Estimates for ideal, clean interfaces

Calculations on RuAl(110)/Ga2O3(11−20) (corundum type) with ML-predicted r2SCAN+rVV10 (remark: this method failed a lab check: a work of adhesion's change between two substrates) yield a W_sep of 2.46 J/m^2.
With ML-predicted r2SCAN+rVV10, we obtain for C2/m Pt3Si(11-1) on Pm-3m MgAu(110) a W_sep of 2.72 J/m^2.
Calculations on Cmce Ga(001)/Pa-3 RuTe2(111) with ML-predicted r2SCAN+rVV10 (remark: this method failed a lab check: work of separation) yield a W_sep of 1.77 J/m^2.
With ML-predicted r2SCAN+rVV10, we obtain for P63/mmc Zn(0001) on P41212 SiO2(100) (remark: this method failed a lab check: work of separation) a W_sep of 1.42 J/m^2.
With ML-predicted r2SCAN+rVV10, we obtain for P-6m2 MoP(10-11)/R-3m PdCoO2(01-12) a W_sep of 2.53 J/m^2.
With ML-predicted r2SCAN+rVV10, we obtain for Fm-3m TbTe(100)/P6_322 BaAl2O4(0001) (remark: this method failed a lab check: work of separation) a W_sep of 1.04 J/m^2.
With ML-predicted r2SCAN+rVV10, we obtain for I4/mmm Gd2BiO2(001) on P-43m Cu3NbSe4(100) (remark: this method failed a lab check: work of separation) a W_sep of 1.79 J/m^2.
Calculations on Im-3m Nb(110)/Pm-3m TiRu(100) with ML-predicted r2SCAN+rVV10 yield a W_sep of 4.84 J/m^2.
Calculations on Ni(111)/TiAl-terminated antiperovskite-structured Ti3AlN(111) with ML-predicted r2SCAN+rVV10 (remark: this method has passed no lab check, and failed one on pairs that react) yield a W_sep of 4.94 J/m^2.
With ML-predicted r2SCAN+rVV10, we obtain for Pb(001)/SiO2(0001) (quartz type) (remark: this method failed a lab check: a work of adhesion's change between two substrates) a W_sep of 0.27 J/m^2.
With ML-predicted r2SCAN+rVV10, we obtain for Pnnm PtGe2(010)/C2/c Ba2ZnO3(001) (remark: this method failed a lab check: work of separation) a W_sep of 1.1 J/m^2.
Calculations on P6/mmm YbSi2(10-11) on Fm-3m Pt(110) with ML-predicted r2SCAN+rVV10 yield a W_sep of 4.69 J/m^2.
With ML-predicted r2SCAN+rVV10, we obtain for P-3m1 Ti2O(0001)/Fm-3m CaF2(111) (remark: this method failed a lab check: work of separation) a W_sep of 1.03 J/m^2.
Calculations on Pbam Ru5Si3(100)/R-3m HgIn(10-14) with ML-predicted r2SCAN+rVV10 yield a W_sep of 2.59 J/m^2.
With ML-predicted r2SCAN+rVV10, we obtain for F-43m ZrCoBi(100) on Pbam PbZrO3(001) a W_sep of 1.76 J/m^2.
Calculations on Fm-3m NbN(100)/R-3m Y2C(0001) with ML-predicted r2SCAN+rVV10 yield a W_sep of 2.37 J/m^2.
Calculations on Fm-3m Co(100) on I4/mcm Ni2B(101) with ML-predicted r2SCAN+rVV10 yield a W_sep of 4.43 J/m^2.
Calculations on Pm-3m ScPd3(110)/Pnma Ca3SiO(100) with ML-predicted r2SCAN+rVV10 (remark: this method failed a lab check: work of separation) yield a W_sep of 2.29 J/m^2.
Calculations on Pnma HfSi(210)/R-3 MgTiO3(01-12) with ML-predicted r2SCAN+rVV10 (remark: this method failed a lab check: work of separation) yield a W_sep of 1.81 J/m^2.
Calculations on R-3m Al4C3(0001) on C2/m ZnV2O6(10-1) with ML-predicted r2SCAN+rVV10 yield a W_sep of 1.02 J/m^2.
Calculations on P6_3/mmc Ti3Al(10-10)/Pnma PbCl2(001) with ML-predicted r2SCAN+rVV10 (remark: this method failed a lab check: work of separation) yield a W_sep of 1.76 J/m^2.
With ML-predicted r2SCAN+rVV10, we obtain for Fm-3m Ca(111) on P-3m1 NiTe2(0001) a W_sep of 2.13 J/m^2.
Calculations on I4/m Zr5Te4(100) on Fd-3m LaMg2(110) with ML-predicted r2SCAN+rVV10 yield a W_sep of 1.06 J/m^2.
With ML-predicted r2SCAN+rVV10, we obtain for Sc(0001)/orthorhombic perovskite-structured CaTiO3(100) (remark: this method failed a lab check: a work of adhesion's change between two substrates) a W_sep of 2.67 J/m^2.